Estimates from a network trained on simulations for possibly hypothetical materials (not calculations).

| Compound | Method | Remark | Formation energy [eV per atom] |
|---|---|---|---|
| amorphous Fe92La8 oxide | ML-r2SCAN+rVV10 | a learned potential made the glass | -2.19 |
| amorphous Ti51Sc33La16 oxide | ML-r2SCAN+rVV10 | a learned potential made the glass | -3.58 |